Estimated by a model fitted to DFT

{"compound": "Bi(0001) on Y-ended YB2(11−21) (aluminium diboride structure)", "method": "ML-predicted r2SCAN+rVV10", "remark": "this method has passed no lab check, and failed one on pairs that react", "work of separation [J/m²]": 1.29}
{"compound": "P63/mmc Ta2GaC(0001) on Pnma PtSi(100)", "method": "ML-predicted r2SCAN+rVV10", "work of separation [J/m²]": 4.36}